Estimates from a network trained on simulations for possibly hypothetical materials (not first-principles results)

With ML-r2SCAN+rVV10, we obtain for 1L MoSi2N4/Re(0001) an unrelaxed work of separation W_sep of 0.48 J/m2.
With ML-r2SCAN+rVV10, we obtain for 1L WSSe (S side down)/Pd(111) an unrelaxed work of separation W_sep of 1.32 J/m2.
With ML-r2SCAN+rVV10, we obtain for 1L WSi2N4/TaS2 an unrelaxed work of separation W_sep of 0.33 J/m2.
Calculations on 1L HfSe2/Au(100) with ML-r2SCAN+rVV10 yield an unrelaxed work of separation W_sep of 0.66 J/m2.
Calculations on 1L MoS2/W(111) with ML-r2SCAN+rVV10 yield an unrelaxed work of separation W_sep of 2.20 J/m2.
Calculations on monolayer α-In2Se3 (octahedral In down) on Ir(100) with ML-r2SCAN+rVV10 yield an unrelaxed work of separation W_sep of 3.50 J/m2.
Calculations on 1L Sb2Te3/Rh(110) with ML-r2SCAN+rVV10 yield an unrelaxed work of separation W_sep of 3.36 J/m2.
Calculations on monolayer PbI2 on Os(0001) with ML-r2SCAN+rVV10 yield an unrelaxed work of separation W_sep of 0.61 J/m2.
Calculations on monolayer PdSe2 on Rh(111) with ML-r2SCAN+rVV10 yield an unrelaxed work of separation W_sep of 2.66 J/m2.
With ML-r2SCAN+rVV10, we obtain for monolayer phosphorene on Re(10-10) an unrelaxed work of separation W_sep of 4.82 J/m2.
Calculations on 1L MoS2/HfSiS with ML-r2SCAN+rVV10 yield an unrelaxed work of separation W_sep of 0.30 J/m2.
With ML-r2SCAN+rVV10, we obtain for 1L GeS/Au(111) an unrelaxed work of separation W_sep of 0.82 J/m2.
Calculations on 1L phosphorene/graphite with ML-r2SCAN+rVV10 yield an unrelaxed work of separation W_sep of 0.34 J/m2.
With ML-r2SCAN+rVV10, we obtain for 1L Sb2Te3/W(111) an unrelaxed work of separation W_sep of 3.77 J/m2.
With ML-r2SCAN+rVV10, we obtain for monolayer PbI2 on HfSiS an unrelaxed work of separation W_sep of 0.23 J/m2.
Calculations on 1L SnS2/Mg(10-10) with ML-r2SCAN+rVV10 yield an unrelaxed work of separation W_sep of 7.20 J/m2.